Estimated by a model fitted to DFT

monoclinic Ga₂O₃, Sc–K defect pair (Sc_Ga–K_Ga)
functional: estimated HSE06 hybrid DFT
remark: shallow levels aren't counted
E_c − ε(+/0): 3.55 eV